# ML estimates for real and hypothetical materials (not simulated directly)

amorphous Cu83Sr17 oxynitride with 29% N | ML-HSE (remark: a learned potential made the glass) | predicted energy gap including band tails: 3.02 eV